Calculated results with some random noise added

crystal & space group & system & method & remark & result \\
\hline
alpha-quartz germanium(IV) oxide & - & Hf replacing Ge adjacent to F replacing O & approximate HSE06 hybrid DFT & F_O–Hf_Ge(-1) has rearranged away from the named sites & association energy (> 0 is attractive) for (F$_{O}$-Hf$_{Ge}$)$^{-1}$ from F$_{O}^{-1}$ + Hf$_{Ge}^{0}$ 0.35 eV \\
cubic yttrium sesquioxide (Y$_2$O$_3$) & Ia$\bar{3}$, No. 206 & interstitial Ag (Ag$_{i}$) diffusion, bixbyite, q=+1 & approximate r2SCAN meta-GGA & - & migration barrier in all three dimensions 0.09 eV \\
cubic calcium difluoride (CaF$_2$) & Fm$\bar{3}$m, No. 225 & diffusion of the Na$_{Ca}$-v$_{Ca}$ complex, fluorite-type, q=-3 & approximate r2SCAN meta-GGA & The guest and the vacancy have formal charges of one sign, so they may repel, and be kept together only by the definition & migration barrier in all three dimensions 1.61 eV \\
tungstenite (tungsten(IV) sulfide) & P6$_3$/mmc, No. 194 & H interstitial defect adjacent to Mo replacing W & approximate HSE06 hybrid DFT & - & (−1/0) CTL below the CBM 0.25 eV \\
InGaZnO4 & P2/m & Al on Ga's site next to Zn on Ga's site, an ordered alloy & approximate HSE06 hybrid DFT & - & association energy (> 0 is attractive) for neutral pair from neutral constituents 0.3 eV \\
zincblende zinc monoselenide & - & Cl replacing Se adjacent to Al replacing Zn & approximate HSE06 hybrid DFT & the host may rearrange around Al_Zn–Cl_Se(0) & association energy (> 0 is attractive) for (Al$_{Zn}$-Cl$_{Se}$)$^{0}$ from Al$_{Zn}^{+1}$ + Cl$_{Se}^{+1}$ + 2 e⁻ 0.08 eV \\
tetragonal titanium(IV) oxide (TiO$_2$) & P4$_2$/mnm, No. 136 & interstitial Na (Na$_{i}$) diffusion, rutile, q=+1 & approximate r2SCAN meta-GGA & - & E$_m$ along [0 0 1] 0.47 eV \\
C & Fd-3m & N on C's site next to P on C's site & approximate HSE06 hybrid DFT & - & (0/+1) CTL above the VBM 2.53 eV \\
wurtzite gallium mononitride & P6$_3$mc, No. 186 & Mn replacing Ga adjacent to C replacing Ga & approximate HSE06 hybrid DFT & - & (+2/+3) CTL below the CBM 2.48 eV \\
4H-carborundum & - & O replacing C adjacent to As replacing Si & approximate HSE06 hybrid DFT & - & association energy (> 0 is attractive) for (As$_{Si}$-O$_{C}$)$^{+2}$ from As$_{Si}^{+1}$ + O$_{C}^{+1}$ 0.64 eV \\
rhombohedral lanthanum aluminium oxide & - & Sr replacing La adjacent to N replacing O & approximate HSE06 hybrid DFT & - & association energy (> 0 is attractive) for (N$_{O}$-Sr$_{La}$)$^{+3}$ from N$_{O}^{+4}$ + Sr$_{La}^{-1}$ 0.63 eV \\
SnO & P4/nmm & Ta migration by the interstitial mechanism, tetragonal, charge +3 & approximate r2SCAN meta-GGA & r2SCAN's barrier changed by +0.70 eV from the smaller supercell to the larger, so it may not be converged in the cell's size & migration barrier within the (0 0 1) plane 1.69 eV \\
B1 magnesium monoxide & - & F replacing O adjacent to Al replacing Mg & approximate HSE06 hybrid DFT & - & association energy (> 0 is attractive) for neutral pair from neutral constituents 0 eV \\
monoclinic zirconium(IV) oxide (ZrO$_2$) & P2$_1$/c, No. 14 & interstitial In (In$_{i}$) diffusion, monoclinic, q=+1 & approximate r2SCAN meta-GGA & - & migration barrier within the (1 0 0) plane 1.99 eV \\
monoclinic hafnium zirconate (HfZrO$_4$) & Pc, No. 7 & Si replacing Hf adjacent to Mg replacing Hf, ordered alloy & approximate HSE06 hybrid DFT & the host may rearrange around Mg_Hf–Si_Hf(0); the host may rearrange around Mg_Hf(0) & association energy (> 0 is attractive) for neutral pair from neutral constituents 1.44 eV \\
hafnon (hafnium(IV) silicate) & - & Y replacing Hf adjacent to Al replacing Si & approximate HSE06 hybrid DFT & - & association energy (> 0 is attractive) for (Al$_{Si}$-Y$_{Hf}$)$^{-2}$ from Al$_{Si}^{-1}$ + Y$_{Hf}^{-1}$ -0.52 eV \\